## tetragonal HfSc$_2$Co$_6$Sn$_6$W$_3$ in P$\bar{4}$m2
ML-r²SCAN results
shear modulus: 85 GPa

## triclinic KGeNbO$_5$ in P$\bar{1}$
ML-HSE06, on the structure from r²SCAN+rVV10 results
electronic permittivity in HSE06: 3.61

## SiGe(110)–ZrNi interface
ML-r²SCAN with HSE06 band edges results
remark: this method failed a lab check
electron barrier: 0.55 eV

## melt-quenched amorphous indium silicon germanium oxide (Si/(In+Si+Ge) = 0.2, Ge/(In+Si+Ge) = 0.07)
ML-r²SCAN+rVV10 results
remark: a learned potential made the glass
density: 5.84 g/cm³

## Zr6Ga2P9As in C2, (10-1) surface
ML-r²SCAN results
work function: 4.69 eV

## Ba2Lu2O5 in P4/mmm
ML-r²SCAN results
shear modulus: 36.8 GPa

## Cd$_x$Mg$_{1-x}$S (x = 0.1875)–InAs$_{1-x}$P$_x$ (x = 0.8125) heterointerface grown on ZnSe(001)
ML-HSE06 + SOC results
remark: this method failed a lab check
electron barrier from the first layer into the second: -0.59 eV

## amorphous Zr61Ge26Pt13 oxide
ML-r²SCAN+rVV10 results
remark: a learned potential made the glass
density: 5.53 g/cm³

## SrCaHf2O6 in I41/a
ML-r²SCAN results
shear modulus: 81 GPa

## LuFe5 in F-43m, (100) surface
ML-r²SCAN results
surface energy: 2.09 J/m2

## orthorhombic Fe$_6$AlTe$_3$ in Cmcm
ML-r²SCAN results
bulk modulus: 40.9 GPa

## orthorhombic LaYMg$_6$ in Amm2
ML-r²SCAN results
predicted band gap: 0.00 eV

## triclinic Sr$_4$Mn$_4$RuO$_{11}$ in P1
ML-HSE results
electronic permittivity: 5.50

## triclinic C$_{12}$H$_9$BrN$_4$O in P$\bar{1}$, ($\bar{2}$12) facet
ML-r²SCAN+rVV10 results
ionization energy: 5.74 eV

## monoclinic Nd$_2$YAlB$_4$N$_8$ in Cm
ML-r²SCAN results
bulk modulus: 168 GPa

## HeBa3Mn7C7 in R3
ML-r²SCAN results
phonon-limited resistivity at 300 K: 145 μΩ cm

## monoclinic MgTi$_3$N$_4$ in C2/m, point defect V$_\text{N}$[0], N-rich conditions
ML-r²SCAN results
formation energy: 3.22 eV

## orthorhombic BaPd(010) on top of AgAl$_5$Se$_8$(001) (P$\bar{4}$2m)
ML-r²SCAN+rVV10 with HSE06 band edges results
remark: this method failed a lab check
electron barrier: 0.28 eV

## GdV3O9 in R-3c
ML-r²SCAN+rVV10 results
shear modulus: 16.3 GPa

## MnSc2HfO6 in Cmmm
ML-r²SCAN results
remark: without LO-TO splitting
highest zone-center phonon frequency: 701 cm-1

## rhombohedral CuRhO$_2$(10$\bar{1}$4) on a tetragonal SnO$_2$(110) substrate, fit 3
ML-r²SCAN+rVV10 results
remark: this method failed a lab check
work of separation: 1.70 J/m²

## Pm-3m ThTe(110) on P42/mmc PtS(112)
ML-r²SCAN+rVV10 results
remark: this method failed a lab check
work of separation: 2.61 J/m²

## orthorhombic AlGaS$_3$ in Cmc2$_1$
ML-r²SCAN+rVV10, quasi-harmonic to first order results
mean linear thermal expansion at 300 K by r2SCAN: 9.5 10⁻⁶/K

## baddeleyite-structured ZrO$_2$(111)/Fe(110) interface
ML-r²SCAN+rVV10 with HSE06 band edges results
electron barrier: 1.27 eV